Surrogate-model predictions

surrogate r2SCAN+rVV10 run on Pm-3m Ni3Ge(100) on Fd-3m LaNi2(100) finished: ideal work of separation (W_sep) = 4.21 J/m2
surrogate r2SCAN+rVV10 run on Al (100) (Fm-3m)/Zr3Si (100) (P42/n) finished: ideal work of separation (W_sep) = 3.17 J/m2
surrogate r2SCAN+rVV10 run on W (110) (Im-3m)/V (111) (Im-3m) finished: ideal work of separation (W_sep) = 5.74 J/m2
surrogate r2SCAN+rVV10 run on VIr3 (111) (Pm-3m)/Ag (111) (Fm-3m) finished: ideal work of separation (W_sep) = 2.96 J/m2
surrogate r2SCAN+rVV10 run on ScTaO4 (110) (P2/c)/CdSe (110) (F-43m) finished: ideal work of separation (W_sep) = 0.46 J/m2
surrogate r2SCAN+rVV10 run on Tm (10-11) (P63/mmc)/Al (100) (Fm-3m) finished: ideal work of separation (W_sep) = 2.67 J/m2
surrogate r2SCAN+rVV10 run on Pnma PdGe(101) on Pnma PdSi(101) finished: ideal work of separation (W_sep) = 3.03 J/m2
surrogate r2SCAN+rVV10 run on Th2N2Te (102) (I4/mmm)/Ca2PI (0001) (R-3m) finished: ideal work of separation (W_sep) = 0.31 J/m2
surrogate r2SCAN+rVV10 run on SrCl2 (111) (Fm-3m)/PbF2 (111) (Fm-3m) finished: ideal work of separation (W_sep) = 0.52 J/m2
surrogate r2SCAN+rVV10 run on F-43m InAs(111)A on P6322 BaAl2O4(0001) finished: ideal work of separation (W_sep) = 0.95 J/m2
surrogate r2SCAN+rVV10 run on Fm-3m PtSn2(110) on I41/amd YSi2(103) finished: ideal work of separation (W_sep) = 1.25 J/m2
surrogate r2SCAN+rVV10 run on I-42d AgAlTe2(110) on Pm-3m CsBr(110) finished: ideal work of separation (W_sep) = 0.24 J/m2
surrogate r2SCAN+rVV10 run on Mo2GaC (10-10) (P63/mmc)/Ir (110) (Fm-3m) finished: ideal work of separation (W_sep) = 3.49 J/m2
surrogate r2SCAN+rVV10 run on Sb (0001) (R-3m)/YSi (010) (Cmcm) finished: ideal work of separation (W_sep) = 1.21 J/m2
surrogate r2SCAN+rVV10 run on MoP (10-10) (P-6m2)/GaN (100) (F-43m) (remark: this method failed a lab check: work of separation) finished: ideal work of separation (W_sep) = 3.39 J/m2
surrogate r2SCAN+rVV10 run on NbGe2 (0001) (P6222)/SiC (110) (F-43m) (remark: this method failed a lab check: work of separation) finished: ideal work of separation (W_sep) = 2.98 J/m2
surrogate r2SCAN+rVV10 run on Fd-3m YRh2(111) on P42/mnm CoGa3(111) finished: ideal work of separation (W_sep) = 3.56 J/m2
surrogate r2SCAN+rVV10 run on ZnAl2O4 (100) (Fd-3m)/PbZrO3 (001) (Pbam) finished: ideal work of separation (W_sep) = 2.25 J/m2
surrogate r2SCAN+rVV10 run on ZnGa2Te4 (100) (I-4)/InGaO3 (11-20) (P63/mmc) finished: ideal work of separation (W_sep) = 0.53 J/m2
surrogate r2SCAN+rVV10 run on YbSi2 (11-20) (P6/mmm)/BiSe2 (10-1) (C2/m) (remark: this method failed a lab check: work of separation) finished: ideal work of separation (W_sep) = 1.07 J/m2
surrogate r2SCAN+rVV10 run on PtSn (10-10) (P63/mmc)/TiAl3 (001) (I4/mmm) finished: ideal work of separation (W_sep) = 2.34 J/m2
surrogate r2SCAN+rVV10 run on Fd-3m LuRh2(110) on Fm-3m PbSe(100) (remark: this method failed a lab check: work of separation) finished: ideal work of separation (W_sep) = 1.91 J/m2
surrogate r2SCAN+rVV10 run on Ti (10-10) (P63/mmc)/Cr (100) (Im-3m) finished: ideal work of separation (W_sep) = 3.61 J/m2
surrogate r2SCAN+rVV10 run on TmIn3 (100) (Pm-3m)/Be (0001) (P63/mmc) finished: ideal work of separation (W_sep) = 2.16 J/m2